NpS(AsS4) (space group C2/c) | ML-r2SCAN shifted to the HSE06 gap | refractive index along the c axis at 589 nm: 2.73